ML-r²SCAN with HSE06 band edges gives a Cu interstitial (Cu_i) in hexagonal InCuO2 (P63/mmc, hexagonal) (in the growth that favours it most) (remark: further charges may be stable) a formation energy with Fermi level in mid gap of 1.52 eV.

ML-r²SCAN predicts that FeRh2Au2 (I4/mmm) has a plasma frequency of 5.35 eV.